# Surrogate-model predictions for known or invented materials (not first-principles results)

Within ML-r2SCAN+rVV10, SnSb2Te4(0001) covered by VB2(10-11) (remark: this method failed a lab check) is found to have a work of separation W_sep of 0.64 J m-2.